Machine-learning estimates, not calculations

F-43m NiMnSb (111) deposited on Pm-3m YbHg (110)
functional: ML-r²SCAN+rVV10
work of separation: 2.18 J/m²

Cmcm BaPd (010) deposited on Pm-3m CoGa (110)
functional: ML-r²SCAN+rVV10
work of separation: 1.39 J/m²

Fm-3m Co2MnGa(100) on P4/nmm PrOCl(001)
functional: ML-r²SCAN+rVV10
remark: this method failed a lab check: work of separation
work of separation: 0.93 J/m²

Fd-3m TiW (100) [bcc (100)] deposited on Pnnm CuSe2 (101)
functional: ML-r²SCAN+rVV10
work of separation: 4.64 J/m²